{"formula": "Pd on amorphous HfSiO4 with 4.5 O/nm² between them", "xc": "ML-r²SCAN", "remark": "a learned potential made the glass", "unrelaxed Wad [J/m2]": 1.16}
{"formula": "crystalline MoIn gate on a-Al2O3", "xc": "ML-r²SCAN", "remark": "a learned potential made the glass", "unrelaxed Wad [J/m2]": 0.89}
{"formula": "Ru3Ca on amorphous HfO2", "xc": "ML-r²SCAN", "remark": "a learned potential made the glass", "unrelaxed Wad [J/m2]": 2.58}
{"formula": "Sn3Zn gate on a-HfO2", "xc": "ML-r²SCAN", "remark": "a learned potential made the glass", "unrelaxed Wad [J/m2]": 0.57}
{"formula": "BiTi gate on a-Al2O3", "xc": "ML-r²SCAN", "remark": "a learned potential made the glass", "unrelaxed Wad [J/m2]": 0.50}
{"formula": "W3Mo gate on a-ZrO2, with 7 interfacial O atoms per nm²", "xc": "ML-r²SCAN", "remark": "a learned potential made the glass", "unrelaxed Wad [J/m2]": 3.02}
{"formula": "Nb3Tl gate on a-SiO2", "xc": "ML-r²SCAN", "remark": "a learned potential made the glass", "unrelaxed Wad [J/m2]": 0.56}
{"formula": "PdW gate on a-HfSiO4, with 7 interfacial O atoms per nm²", "xc": "ML-r²SCAN", "remark": "a learned potential made the glass", "unrelaxed Wad [J/m2]": 1.27}
{"formula": "W3Ir gate on a-HfSiO4, with 2 interfacial O atoms per nm²", "xc": "ML-r²SCAN", "remark": "a learned potential made the glass", "unrelaxed Wad [J/m2]": 1.67}
{"formula": "crystalline V3Hf gate on a-HfO2, with 2 interfacial O atoms per nm²", "xc": "ML-r²SCAN", "remark": "a learned potential made the glass", "unrelaxed Wad [J/m2]": 3.75}
{"formula": "W3Ga on amorphous Al2O3 with 7 O/nm² between them", "xc": "ML-r²SCAN", "remark": "a learned potential made the glass", "unrelaxed Wad [J/m2]": 1.93}
{"formula": "PtSc gate on a-Al2O3, with 7 interfacial O atoms per nm²", "xc": "ML-r²SCAN", "remark": "a learned potential made the glass", "unrelaxed Wad [J/m2]": 3.26}
{"formula": "crystalline Mo3TaC4 gate on a-Al2O3, with 4.5 interfacial O atoms per nm²", "xc": "ML-r²SCAN", "remark": "a learned potential made the glass", "unrelaxed Wad [J/m2]": 2.19}
{"formula": "LuBa gate on a-HfO2", "xc": "ML-r²SCAN", "remark": "a learned potential made the glass", "unrelaxed Wad [J/m2]": 2.75}
{"formula": "LuTa gate on a-Al2O3", "xc": "ML-r²SCAN", "remark": "a learned potential made the glass", "unrelaxed Wad [J/m2]": 3.59}
{"formula": "largely disordered Tl3Hf gate on a-ZrO2", "xc": "ML-r²SCAN", "remark": "a learned potential made the glass", "unrelaxed Wad [J/m2]": 1.77}
{"formula": "largely disordered Tl3Ti gate on a-HfSiO4, with 7 interfacial O atoms per nm²", "xc": "ML-r²SCAN", "remark": "a learned potential made the glass", "unrelaxed Wad [J/m2]": 1.87}
{"formula": "Mn3V gate on a-Al2O3", "xc": "ML-r²SCAN", "remark": "a learned potential made the glass", "unrelaxed Wad [J/m2]": 2.49}
{"formula": "crystalline Zr3HfC4 gate on a-Al2O3", "xc": "ML-r²SCAN", "remark": "a learned potential made the glass", "unrelaxed Wad [J/m2]": 1.55}
{"formula": "Ti3Ni gate on a-ZrO2", "xc": "ML-r²SCAN", "remark": "a learned potential made the glass", "unrelaxed Wad [J/m2]": 4.27}
{"formula": "AlRh gate on a-Al2O3, with 2 interfacial O atoms per nm²", "xc": "ML-r²SCAN", "remark": "a learned potential made the glass", "unrelaxed Wad [J/m2]": 2.62}
{"formula": "Pt3Zr gate on a-ZrO2", "xc": "ML-r²SCAN", "remark": "a learned potential made the glass", "unrelaxed Wad [J/m2]": 2.32}
{"formula": "crystalline BeMo gate on a-ZrO2", "xc": "ML-r²SCAN", "remark": "a learned potential made the glass", "unrelaxed Wad [J/m2]": 2.88}
{"formula": "crystalline RuTi gate on a-Al2O3, with 2 interfacial O atoms per nm²", "xc": "ML-r²SCAN", "remark": "a learned potential made the glass", "unrelaxed Wad [J/m2]": 3.22}
{"formula": "crystalline AlNb gate on a-ZrO2", "xc": "ML-r²SCAN", "remark": "a learned potential made the glass", "unrelaxed Wad [J/m2]": 2.80}
{"formula": "crystalline Hf3MoN4 on amorphous Al2O3 with 2 O/nm² between them", "xc": "ML-r²SCAN", "remark": "a learned potential made the glass", "unrelaxed Wad [J/m2]": 3.93}
{"formula": "crystalline NbMgN2 on amorphous Al2O3", "xc": "ML-r²SCAN", "remark": "a learned potential made the glass", "unrelaxed Wad [J/m2]": 1.51}
{"formula": "NiTc on amorphous ZrO2 with 2 O/nm² between them", "xc": "ML-r²SCAN", "remark": "a learned potential made the glass", "unrelaxed Wad [J/m2]": 2.64}
{"formula": "Bi3Mg gate on a-Al2O3", "xc": "ML-r²SCAN", "remark": "a learned potential made the glass", "unrelaxed Wad [J/m2]": 0.93}
{"formula": "AlZr gate on a-SiO2", "xc": "ML-r²SCAN", "remark": "a learned potential made the glass", "unrelaxed Wad [J/m2]": 1.51}
{"formula": "W3Ti on amorphous ZrO2 with 2 O/nm² between them", "xc": "ML-r²SCAN", "remark": "a learned potential made the glass", "unrelaxed Wad [J/m2]": 3.72}
{"formula": "La3Pd gate on a-HfO2", "xc": "ML-r²SCAN", "remark": "a learned potential made the glass", "unrelaxed Wad [J/m2]": 3.15}